Estimates for ideal, clean interfaces

Compound; Method; Work of separation W_sep [J/m^2]
P4₂/n Zr₃Si(110) covered by Fd3̄m NdPt₂(110); ML-predicted r²SCAN+rVV10; 3.99